Machine-learning estimates, not calculations

Crystal & Theory & Remark & Ideal work of separation [J m-2] \\
\hline
In(101) [I4/mmm] grown on PbSe(100) [Fm-3m] & ML-predicted r2SCAN+rVV10 & this method failed a lab check: work of separation & 0.6 \\
Pm-3m FeRh(110) on Fm-3m TiC(100) & ML-predicted r2SCAN+rVV10 & - & 3.1 \\
Li(111) [Im-3m] grown on PtCoO2(0001) [R-3m] & ML-predicted r2SCAN+rVV10 & - & 5.4 \\
Mg2Sn(110) [Fm-3m] grown on SiO2(100) [P41212] & ML-predicted r2SCAN+rVV10 & - & 2.6 \\
ErSb(100) [Fm-3m] grown on ZnAl2Te4(100) [I-4] & ML-predicted r2SCAN+rVV10 & this method failed a lab check: work of separation & 0.4 \\
AuSn(0001) [P63/mmc] grown on Li2O(111) [Fm-3m] & ML-predicted r2SCAN+rVV10 & this method failed a lab check: work of separation & 0.6 \\
NbO(100) [Pm-3m] grown on NiO(100) [Fm-3m] & ML-predicted r2SCAN+rVV10 & this method failed a lab check: work of separation & 2.8 \\
Pnma Ir2Si(100) on Pnnm In4Se3(100) & ML-predicted r2SCAN+rVV10 & this method failed a lab check: work of separation & 2.5 \\
Ta(110) [Im-3m] grown on CuInSe2(110) [I-42d] & ML-predicted r2SCAN+rVV10 & this method failed a lab check: work of separation & 2.7 \\
P212121 ZnO2H2(001) on F-43m LiZnN(110) & ML-predicted r2SCAN+rVV10 & - & 1.7 \\
Pm(0001) [P63/mmc] grown on MoSi2(001) [I4/mmm] & ML-predicted r2SCAN+rVV10 & - & 3.5 \\
YZn(100) [Pm-3m] grown on YPt2(110) [Fd-3m] & ML-predicted r2SCAN+rVV10 & - & 3.6 \\
AuZn(110) [Pm-3m] grown on InAs(110) [F-43m] & ML-predicted r2SCAN+rVV10 & this method failed a lab check: work of separation & 1.1 \\
Ca(111) in contact with MnP-type PdSi(011) & ML-predicted r2SCAN+rVV10 & this method has passed no lab check, and failed one on pairs that react & 2.5 \\
KMgF3(100) [Pm-3m] grown on NaLuS2(10-14) [R-3m] & ML-predicted r2SCAN+rVV10 & - & 0.8 \\
ScRh3(111) [Pm-3m] grown on Zr2N2S(0001) [P63/mmc] & ML-predicted r2SCAN+rVV10 & this method failed a lab check: work of separation & 2.6 \\